Surrogate-model predictions

HfB$_{2}$ (0001) [P6/mmm] grown on Pd$_{3}$Sn (111) [Pm-3m] | ML-predicted r2SCAN+rVV10 | interfacial work of separation: 4.37 J m⁻²
Hf (0001)–rutile-type OsO$_{2}$ (101) interface | ML-predicted r2SCAN+rVV10 (remark: this method has passed no lab check, and failed one on pairs that react) | interfacial work of separation: 5.51 J m⁻²
Ba$_{5}$Nb$_{4}$O$_{15}$ (0001) [P-3m1] grown on ScAl$_{3}$N$_{4}$ (010) [Cm] [wurtzite (11-20)] | ML-predicted r2SCAN+rVV10 | interfacial work of separation: 1.04 J m⁻²
P-3m1 BaMg2Sb2(0001) on Immm CsO(011) | ML-predicted r2SCAN+rVV10 | interfacial work of separation: 0.23 J m⁻²
P42/mnm SnO2(110) on Fm-3m K2SnCl6(110) | ML-predicted r2SCAN+rVV10 | interfacial work of separation: 0.52 J m⁻²
Pbcn W2C(101) on Fm-3m Ir2P(111) | ML-predicted r2SCAN+rVV10 | interfacial work of separation: 4.42 J m⁻²
HfN (100) [Fm-3m] grown on Sm (0001) [P6$_{3}$/mmc] | ML-predicted r2SCAN+rVV10 | interfacial work of separation: 2.07 J m⁻²
TaS$_{2}$ (0001) [P6$_{3}$/mmc] grown on PaN (111) [Fm-3m] | ML-predicted r2SCAN+rVV10 | interfacial work of separation: 3.17 J m⁻²